Formula	Space group	System	Method	Remark	Result
monoclinic Ga₂Se₃ (gallium(III) selenide)	Cc, no. 9	substitutional As on the Se site	ML-HSE06	further charges may be stable	charge-state transition level (0/-1) referenced to the VBM 0.49 eV
Pnma cobalt monoboride (001) on top of Fm-3m thallium hexachloroplatinate (111)	-	-	ML-r2SCAN+rVV10 with HSE06 band edges	this method failed a lab check	Schottky barrier to the conduction band 0.40 eV
amorphous Hf₀.₄₉Al₀.₂₉La₀.₂₂O₁.₇₄₅	-	-	ML-r2SCAN+rVV10	a learned potential made the glass	dens. 7.18 g/cc
P6₃/mmc terbium(0001)/P6₃/mmc scandium oxysulfide (0001) stack	-	-	ML-r2SCAN+rVV10	this method failed a lab check	ideal work of separation (W_sep) 1.61 J/m^2
Fm-3m nickel disilicide (110)/Cmc2₁ bismuth metasilicate (110) stack	-	-	ML-r2SCAN+rVV10	this method failed a lab check	ideal work of separation (W_sep) 1.04 J/m^2
orthorhombic V₃BeB(011) slab	Immm, no. 71	-	ML-r2SCAN+rVV10	-	surface formation energy 3.45 J/m^2
amorphous Se₆₃Si₃₇	-	-	an ML model of a learned potential	-	dens. 3.00 g/cc
amorphous Ge₁₆Se₇₂Si₁₂	-	-	an ML model of a learned potential	-	dens. 3.56 g/cc